# Output of a DFT surrogate for known or invented materials (not simulated directly)

When GdBi4O8 (space group #8) is calculated with ML-HSE, the me* is 1.14 m_e. When Ca8Cu3 (space group #2) is calculated with ML-r²SCAN+rVV10, the formation energy is -0.01 eV per atom. We ran an ML model of the study of a defect (r²SCAN, against HSE06's band edges) on Mg on Al's site in InAlN2 (space group Pna21) (remark: further charges may be stable) and found that its mid-gap defect formation energy in the most favourable chemical-potential limit is 1.34 eV. When Rb3Ba3Mn9Co4O28 (space group Pnma) is calculated with ML-r²SCAN+U and HSE06, the static dielectric constant ε0 is 12.1. When the tetragonal Na2HgO2 (110)/orthorhombic Sr3SiO (100) interface is calculated with ML-r²SCAN+rVV10 (remark: this method failed a lab check), the separation work is 1.00 J/m2. When orthorhombic OsP2 (010) on a cubic Ge (111) substrate is calculated with ML-r²SCAN+rVV10 with HSE06 band edges, the valence-band edge of the film above that of the substrate is -1.22 eV. When Li3V2Sn4 (space group #194) is calculated with ML-r²SCAN, the formation energy is -0.22 eV per atom. When the orthorhombic Au2O3 (010)/rhombohedral Al2O3 (0001) interface is calculated with ML-r²SCAN+rVV10 (remark: this method failed a lab check), the separation work is 1.90 J/m2. When Si (110) covered by TaRh3, with segregated Ca is calculated with ML-r²SCAN with HSE06 band edges (remark: this method failed a lab check), the electron barrier height is 0.56 eV. We ran ML-r²SCAN on Y6BiAs2Se3 (space group #12) and found that its plasma energy ħω_p is 3.62 eV. We ran ML-r²SCAN on BiMg2ScO6 (space group #146) and found that its me* is 0.62 m_e. We ran ML-r²SCAN on Ag as a dilute alloying solute in body-centered cubic niobium and found that its solution energy referenced to the solute's elemental chemical potential is 0.70 eV.